Approximate values from a learned model (not simulated directly).

La₃Ru₄Zr₉ [Immm] was studied in ML-r²SCAN, where its smallest principal Drude plasma energy ħω_p equals 2.00 eV.